These calculated values have been blurred a little, so none is exact.

Applied to Ta in Ru at 850 K, approximate r²SCAN gives the grain boundary segregation free energy as about -0.5 eV.
Turning to S in Ir at 650 K, the approximate r²SCAN grain boundary segregation free energy amounts to -1.78 eV.
Note on Cr-doped W at 500 K: grain boundary segregation free energy with approximate r²SCAN is about -0.73 eV.
The table lists the approximate r²SCAN grain boundary segregation free energy for S-doped Cu at 800 K as about -0.81 eV.
Based on approximate r²SCAN, the grain boundary segregation free energy for Re-doped Cu at 650 K is estimated at about -0.23 eV.
With the approximate r²SCAN functional, the grain boundary segregation free energy for Y in Al at 600 K works out to -0.82 eV.
For O-doped Au at 550 K, the grain boundary segregation free energy at the approximate r²SCAN level of theory is -0.65 eV.
The approximate r²SCAN functional places the grain boundary segregation free energy for Ca-doped Ag at 400 K at -0.4 eV.
For Ga-doped Au at 650 K, the grain boundary segregation free energy at the approximate r²SCAN level of theory is about -0.2 eV.
